Task: estimate the ML-r²SCAN result for defect chalcopyrite ZnAl2Se4.
Answer: high-frequency dielectric constant 5.64

Q: What does ML-r2SCAN with HSE06 band edges give for a TiZn3/cadmium selenide (000-1) Schottky junction (remark: this method failed a lab check)?
A: The electron Schottky barrier is 0.14 eV.